Machine-learning estimates, not calculations

formula, case, method, binding energy evaluated at the conduction band's bottom [eV]
α-quartz SiO2, vacant O site in the first coordination shell of one C atom in an interstitial position, ML-estimated HSE06, 1.4